Approximate values from a learned model for possibly hypothetical materials (not calculations):

[ML-r²SCAN] RhPd9Cu2 in P4/mmm: incompressibility = 185 GPa
[ML-r2SCAN+rVV10] Mg2VSn in P63/mmc: incompressibility = 62 GPa